Machine-learning estimates for possibly hypothetical materials (not calculations):

formula  functional  remark  result
double perovskite Ba2GdSbO6  ML-DFT-r2SCAN  -  estimated E_gap 4.50 eV
crystalline Nb3HfC4 electrode on Al2O3, with 2 O/nm² at the interface  ML-DFT-r2SCAN  a learned potential made the glass; this method failed a lab check  effective metal work function 5.01 eV